Tc3Cr on amorphous SiO2
functional: ML-r2SCAN
remark: a learned potential made the glass
unrelaxed work of separation: 1.5 J/m²

amorphous HfO<sub>2</sub>–crystalline VW interface, with 4.5 O/nm² at the interface
functional: ML-r2SCAN
remark: a learned potential made the glass
unrelaxed work of separation: 3.3 J/m²